Surrogate-model predictions

2H-WS2, Be-Hf pair (Be_W–Hf_W) | surrogate DFT-HSE06 | binding energy (positive if they attract) (between neutral defects): 0.87 eV
monoclinic HfO2 (P21/c), B-Li pair (B_Hf–Li_i) | surrogate DFT-HSE06 | binding energy (positive if they attract) (B_Hf(-2) + Li_i(0) → B_Hf–Li_i(-2)): 2.21 eV
4H-SiC (P63mc), Cl-N pair (Cl_C–N_C) | ML-DFT-HSE06 | binding energy (positive if they attract) (Fermi level at the conduction band's bottom): 0.82 eV
ZnO, Ag-vacancy pair (Ag_Zn–V_O) | estimated DFT-HSE06 | binding energy (positive if they attract) (Ag_Zn(0) + v_O(+2) → Ag_Zn–v_O(+2)): 0.74 eV
GaP, Nb-H pair (Nb_Ga–H_i) | surrogate DFT-HSE06 | binding energy (positive if they attract) (Nb_Ga(+1) + H_i(-1) → Nb_Ga–H_i(0)): 1.14 eV
BN (F-43m), Re-H pair (Re_B–H_i) | ML-estimated DFT-HSE06 | binding energy (positive if they attract) (Re_B(+1) + H_i(+1) → Re_B–H_i(+2)): 0.17 eV
AlN, Ti-Cr pair (Ti_Al–Cr_i) | ML-DFT-HSE06 | binding energy (positive if they attract) (Ti_Al(+1) + Cr_i(+2) → Ti_Al–Cr_i(+3)): -1.07 eV
InGaZnO4 (P2/m), Ga on O's site next to Sn on Ga's site, an ordered alloy | surrogate DFT-HSE06 | binding energy (positive if they attract) (Ga_O(+3) + Sn_Ga(+1) → Ga_O–Sn_Ga(+4)): -1.1 eV
β-Ga2O3, Te-W pair (Te_O–W_Ga) | ML-estimated DFT-HSE06 | binding energy (positive if they attract) (between neutral defects): 0.32 eV
rutile GeO2 (P42/mnm), Sn on Ge's site next to interstitial Cl | ML-DFT-HSE06 | binding energy (positive if they attract) (Fermi level at mid-gap): 0.02 eV
alpha-quartz SiO2 (P3221), H interstitial defect complexed with a vanadium interstitial defect | ML-DFT-HSE06 | binding energy (positive if they attract) (H_i(+1) + vanadium_i(0) → H_i–vanadium_i(+1)): 2.64 eV
rhombohedral AlLaO3, Hf-Zn pair (Hf_Al–Zn_La) | ML-DFT-HSE06 | binding energy (positive if they attract) (between neutral defects): 5.28 eV